Estimates for ideal, clean interfaces

compound; theory; ideal work of separation [J/m²]
Sn(110)/CrO₂(101) junction; ML-predicted r2SCAN+rVV10; 1.27